ML estimates.

Hf0.57Ti0.22Zr0.21Ox glass by ML-r2SCAN with HSE06's shift (remark: a learned potential made the glass; this method failed a lab check) -> estimated Tauc optical gap 4.4 eV